Estimated by a model fitted to DFT

formula  case  theory  remark  charge-state transition level (+1/+2) under the CBM [eV]
zinc-blende indium(III) phosphide  molybdenum-for-indium substitution complexed with a selenium-for-phosphorus substitution  ML-estimated HSE06 hybrid DFT  shallow levels aren't counted  0.63